# Estimates from a network trained on simulations for known or invented materials (not first-principles results)

When BaSr₂AlIn₂As₃ [P6₃/mmc, #194] is calculated with ML-r2SCAN, the predicted VBM–CBM gap is 0.0 eV. We ran ML-r2SCAN on K4MnPdS4 [P21/m] and found that its predicted VBM–CBM gap is 0.1 eV. When Nb₂Hf₄O₃ [P4/nmm, #129] is calculated with ML-r2SCAN, the predicted VBM–CBM gap is 0.0 eV. We ran ML-r2SCAN on SrCa₂Au₂ [P4/mbm, #127] and found that its predicted VBM–CBM gap is 0.0 eV.